Crystal & Symmetry & Case & Method & Remark & Result \\
\hline
TlHSeO3 & P-1 & at 300 K & ML-r²SCAN & - & frequency below which heat is carried (90%) 164 cm-1 \\
nickel tungstate (NiWO₄) & I4₁md & - & ML-r2SCAN+U & - & magnetic moment 0.00 μB per atom \\
V₄CuNiO₄F₁₆ & P-1 & - & ML-HSE & - & reflectance below the gap 0.058 \\
BaGaAgOF₆ & P2₁ & - & ML-r²SCAN & - & widest phonon gap 476 cm-1 \\
SrMgMnF₆ & P312 & - & ML-r2SCAN+U & - & electron mass (in the ab plane) 0.6 m_e \\
Dy2O3 & P2/c & - & ML-r2SCAN+D4 & 4f moments left out & magnetic moment 0.00 μB per atom \\
KRbSi2O5 & P21/c & at 300 K & ML-r²SCAN & - & median lifetime (heat carriers) 1.9 ps \\
Rb6H4Te & Cmcm & - & ML-r2SCAN+rVV10 & - & electron mass (along c) 0.9 m_e \\
Ba₂V₉GaRh₇ & Pm-3m & - & ML-r²SCAN & - & interband ε2 (1.5 eV) 32 \\
PdTaO₂ & R-3m & - & ML-r2SCAN+U & - & widest phonon gap 116 cm-1 \\
C₂₂H₃₀NiNb₄ & P-1 & - & ML-r2SCAN+rVV10 & - & elastic constant (C66) 13 GPa \\
K₂MgNH₆ & P-3m1 & - & ML-r²SCAN & - & hole mass (in the ab plane) 7 m_e \\